Formula & Space group & Functional & Optical anisotropy Δn in the long-wavelength limit \\
\hline
yttrium diselenide (YSe2) & C2/m & ML-r2SCAN shifted to the HSE06 gap+SOC & 0.51 \\
Tl2BeSnBr4 & C2/m & ML-r2SCAN+rVV10 shifted to the HSE06 gap & 0.148 \\
K2Rb3NpO6 (potassium rubidium neptunium oxide) & C2/m & ML-r2SCAN shifted to the HSE06 gap+SOC & 0.0145 \\
C12H15NO4 & P-1 & ML-r2SCAN shifted to the HSE06 gap & 0.32 \\